ML estimates for known or invented materials.

formula  method  remark  result
AlAs₁₋ₓSbₓ (x = 0.375)/CdSe heterostructure, strained to Zn₀.₂₅Cd₀.₇₅Se (001)  ML-HSE06+SOC  this method failed a lab check  band offset CBM(CdSe) − CBM(AlAs₀.₆₂₅Sb₀.₃₇₅) -0.95 eV
In0.25Al0.75N/Al0.25Ga0.75N on Cd0.125Zn0.875O(0001)  ML-HSE06+SOC  this method failed a lab check  band offset CBM(Al₀.₂₅Ga₀.₇₅N) − CBM(In₀.₂₅Al₀.₇₅N) 0.07 eV
Al₀.₈₇₅Ga₀.₁₂₅As₀.₂₅P₀.₆₈₇₅Sb₀.₀₆₂₅/AlAs₁₋ₓSbₓ (x = 0.625) heterostructure, strained to InP (001)  ML-HSE06+SOC  this method failed a lab check  band offset CBM(AlAs₀.₃₇₅Sb₀.₆₂₅) − CBM(Al₀.₈₇₅Ga₀.₁₂₅As₀.₂₅P₀.₆₈₇₅Sb₀.₀₆₂₅) 0.56 eV
In0.3125Ga0.6875As/Ge on Al0.8125Ga0.1875As(001)  ML-HSE06+SOC  this method failed a lab check  band offset CBM(Ge) − CBM(In₀.₃₁₂₅Ga₀.₆₈₇₅As) 0.27 eV
AlₓGa₁₋ₓAs (x = 0.8125)/AlₓGa₁₋ₓAs (x = 0.1875) heterostructure, strained to Al₀.₈₁₂₅Ga₀.₁₈₇₅As (001)  ML-HSE06+SOC  this method failed a lab check  band offset CBM(Al₀.₁₈₇₅Ga₀.₈₁₂₅As) − CBM(Al₀.₈₁₂₅Ga₀.₁₈₇₅As) -0.09 eV
InₓAl₁₋ₓAs (x = 0.375)/AlₓGa₁₋ₓSb (x = 0.0625) heterostructure, strained to InP (001)  ML-HSE06+SOC  this method failed a lab check  band offset CBM(Al₀.₀₆₂₅Ga₀.₉₃₇₅Sb) − CBM(In₀.₃₇₅Al₀.₆₂₅As) 0.21 eV
GaAs/In₀.₂₅Ga₀.₇₅As₀.₅P₀.₅ heterostructure, strained to Ge₀.₈₇₅Sn₀.₁₂₅ (110)  ML-HSE06+SOC  this method failed a lab check  band offset CBM(In₀.₂₅Ga₀.₇₅As₀.₅P₀.₅) − CBM(GaAs) 0.07 eV
AlₓGa₁₋ₓSb (x = 0.625)/In₀.₈₁₂₅Al₀.₀₆₂₅Ga₀.₁₂₅P heterostructure, strained to InAs₀.₆₂₅P₀.₃₇₅ (001)  ML-HSE06+SOC  this method failed a lab check  band offset CBM(In₀.₈₁₂₅Al₀.₀₆₂₅Ga₀.₁₂₅P) − CBM(Al₀.₆₂₅Ga₀.₃₇₅Sb) -0.74 eV
Si₀.₈₁₂₅Ge₀.₁₅₆₂₅Sn₀.₀₃₁₂₅/Si₁₋ₓSnₓ (x = 0.0625) heterostructure, strained to Si₀.₄₀₆₂₅Ge₀.₅₉₃₇₅ (001)  ML-HSE06+SOC  this method failed a lab check  band offset CBM(Si₀.₉₃₇₅Sn₀.₀₆₂₅) − CBM(Si₀.₈₁₂₅Ge₀.₁₅₆₂₅Sn₀.₀₃₁₂₅) -0.06 eV
InₓGa₁₋ₓAs (x = 0.875)/In₀.₁₈₇₅Al₀.₈₁₂₅As₀.₅P₀.₅ heterostructure, strained to InP (001)  ML-HSE06+SOC  this method failed a lab check  band offset CBM(In₀.₁₈₇₅Al₀.₈₁₂₅As₀.₅P₀.₅) − CBM(In₀.₈₇₅Ga₀.₁₂₅As) 0.71 eV
InAs/InₓAl₁₋ₓSb (x = 0.25) heterostructure, strained to GaSb (001)  ML-HSE06+SOC  this method failed a lab check  band offset CBM(In₀.₂₅Al₀.₇₅Sb) − CBM(InAs) 1.39 eV
Al0.1875Ga0.8125Sb/GaAs on InP(001)  ML-HSE06+SOC  this method failed a lab check  band offset CBM(GaAs) − CBM(Al₀.₁₈₇₅Ga₀.₈₁₂₅Sb) -0.67 eV